Estimates, from a fitted model

Columns: ML-estimated average volume per atom [Å³ per atom]; ML-estimated Debye temperature [kelvins]; ML-estimated volume modulus [gigapascals]; ML-estimated melting temperature T_m [K]
CoSe2Cl6 = 27 154 12.0 449
CsGe3 = 31 182 23.2 787
TlPRh5 = 14.9 287 193 1507
Ba2Gd2Se3O2 (space group P2_1/c, #14) = 25 216 59 1810
KH2SNO3 = 12.6 309 21.7 627
LiZnTaO4 = 11.1 427 121 1591
RbZn2H2Ti3N3O = 12.4 403 85 1355
YbYS3 (space group Cmcm, #63) = 22 286 77 1773
KCdAsS3 = 26 198 22.4 850
BiCr0.3Mn0.7O3 (space group C2/c, #15) = 12.5 322 91 1387
DySiPt3 = 17.0 253 168 1857
BeAg2SiO4 = 11.2 382 131 1419
K2H6C6O7 = 11.2 294 17.9 532
Sr2CoO2Ni2S2 = 15.4 284 78 1490
Ce5Pt2Ag = 27 145 52 1251
KDyTe2O8 = 14.3 337 81 1471
Te6N2O11 = 15.4 229 37.7 830
Ba3SrY2As2O12 = 14.9 438 118 2017
CaTl2Te4 = 33 128 24.9 857
Nd4Tm2S9 = 23 287 80 1896
MnOs = 13.2 413 262 2260
CaB2Te4 = 26 185 29.5 1015
KSrAlF6 = 14.6 371 49.5 1246
H6Pb3SC4 = 14.6 159 19.3 534
K2TeH6SO10 = 11.8 309 28.1 691
C6SeN2F4 = 13.5 198 9.8 462
Rb6Ba2As6Pd13 = 25 171 40.3 1160
H5WC3F4O3 = 10.9 234 13.8 394
Na3VCS8 = 22 228 19.5 679
BaCaLaSbO6 = 14.8 426 126 2254
In2Te2SiBr18 = 35 116 10.5 452
As2Nb3S6 (space group P6_3/mcm, #193) = 18.6 345 93 1509